Machine-learning estimates for materials that may not exist

Compound, Symmetry, System, Method, Result
Pt4Cu3Si, I4/mmm, (110) surface, an ML model of the study of adsorption in HSE06+D4 (starting from r²SCAN's structures), ΔE_ads of O (HSE06-D4) 0.66 eV
Zr3MgC2, "P6_3/mmc, no. 194", (0001) facet, an ML model of the study of adsorption in HSE06 (starting from r²SCAN's structures), adsorption energy E_ads of OH calculated with the HSE06 hybrid functional -2.80 eV
NiCoGe2, "Pmn2_1, no. 31", (100) facet, ML-RPBE, RPBE adsorption energy of CO -1.54 eV
AlCu7, "I4/mmm, no. 139", (001) facet, ML-r2SCAN, r²SCAN adsorption energy of CO -0.87 eV
CuIrTi4, "P4/mmm, no. 123", (100) facet, ML-r2SCAN, r²SCAN adsorption energy of CO -3.60 eV
Y3GaN2, "P6_3/mmc, no. 194", (30-31) facet, ML-RPBE, H adsorption energy (RPBE) -0.82 eV
Ni6WNb, "Pmm2, no. 25", (001) facet, ML-RPBE, RPBE adsorption energy of CO -1.50 eV
Co3ZrSb2, "C2/m, no. 12", (11-3) facet, ML-RPBE, Cl adsorption energy (RPBE) -1.58 eV
FeHfLaN3, "P-3m1, no. 164", (10-12) facet, an ML model of the study of adsorption in HSE06+D4 (starting from r²SCAN's structures), ΔE_ads of O (HSE06-D4) -0.82 eV
RuIr3Ni21Co7, "P3m1, no. 156", (01-12) facet, ML-RPBE, H adsorption energy (RPBE) -0.50 eV
Zn2GeSnP4, "I-4, no. 82", (110) facet, an ML model of the study of adsorption in HSE06+D4 (starting from r²SCAN's structures), ΔE_ads of S (HSE06-D4) -0.46 eV
Ba3NbGaPO9, C2/c, (101) surface, an ML model of the study of adsorption in HSE06+D4 (starting from r²SCAN+rVV10's structures), CO adsorption energy (HSE06+D4) -1.08 eV
Mo2GaCr4C3, "P-3, no. 147", (01-12) facet, ML-RPBE, RPBE adsorption energy of OH -0.69 eV
Zn2AuBaGe, "I4mm, no. 107", (100) facet, ML-RPBE, H adsorption energy (RPBE) -0.05 eV
BaLa2B2O7, Cmcm, (130) surface, an ML model of the study of adsorption in HSE06+D4 (starting from r²SCAN's structures), ΔE_ads of H (HSE06-D4) 1.08 eV
AlGaTl2O4, "P-3m1, no. 164", (10-10) facet, an ML model of the study of adsorption in HSE06 (starting from r²SCAN's structures), energy of sulfur adsorption with the Heyd–Scuseria–Ernzerhof (HSE06) functional 0.72 eV